Estimated by a model fitted to DFT

surrogate r2SCAN+rVV10 run on FeAl6 (111) [Cmcm]/NbIr (101) [P4/mmm] finished: ideal work of separation (W_sep) = 3.9 J/m²
surrogate r2SCAN+rVV10 run on W (100) [Im-3m]/As2Te3 (001) [C2/m] (remark: this method failed a lab check: work of separation) finished: ideal work of separation (W_sep) = 3.7 J/m²
surrogate r2SCAN+rVV10 run on film of V (110) on In2O3 (110) (bixbyite type) (remark: this method failed a lab check: a work of adhesion's change between two substrates) finished: separation work = 4.1 J/m²
surrogate r2SCAN+rVV10 run on Ta5Si3 (101) [I4/mcm]/Fe3Al2Si4 (010) [Cmcm] finished: ideal work of separation (W_sep) = 4.1 J/m²
surrogate r2SCAN+rVV10 run on NdZn (110) [Pm-3m]/FeAs2 (010) [Pnnm] (remark: this method failed a lab check: work of separation) finished: ideal work of separation (W_sep) = 2.1 J/m²
surrogate r2SCAN+rVV10 run on film of Pd (001) on MnP-structured NiSi (210) (remark: this method has passed no lab check, and failed one on pairs that react) finished: separation work = 4 J/m²
surrogate r2SCAN+rVV10 run on film of Ce (111) on rock salt-structured HfN (110) (remark: this method has passed no lab check, and failed one on pairs that react) finished: separation work = 3.5 J/m²
surrogate r2SCAN+rVV10 run on I41/amd YSi2(103) on Pnnm CaCl2(010) (remark: this method failed a lab check: work of separation) finished: ideal work of separation (W_sep) = 0.5 J/m²